Na4HgAs2 (space group R-3m) (at 300 K) was studied in ML-r2SCAN+rVV10, where its percentage of lattice thermal conductivity from wave-like tunnelling equals 7. Nb2Pd3O8 (space group Pbam) (at 300 K) was studied in ML-r²SCAN, where its percentage of lattice thermal conductivity from wave-like tunnelling equals 2. Within ML-r2SCAN+rVV10, Ba2YAlSe5 (space group Cmc21) (at 300 K) is found to have a percentage of lattice thermal conductivity from wave-like tunnelling of 6. Within ML-r2SCAN+U, MoWO3 (space group P21/c) (at 300 K) is found to have a percentage of lattice thermal conductivity from wave-like tunnelling of 2. La4Y3ScN8 (space group Fmmm) (at 300 K) was studied in ML-r²SCAN, where its percentage of lattice thermal conductivity from wave-like tunnelling equals 25. Within ML-r²SCAN, Na3GaCd2O6 (space group C2/m) (at 300 K) is found to have a percentage of lattice thermal conductivity from wave-like tunnelling of 11. Within ML-r²SCAN, Li9Sc3Ga2As8 (space group C2) (at 300 K) is found to have a percentage of lattice thermal conductivity from wave-like tunnelling of 14. Within ML-r2SCAN+rVV10, Ra4SbPO (space group I4mm) (at 300 K) is found to have a percentage of lattice thermal conductivity from wave-like tunnelling of 16.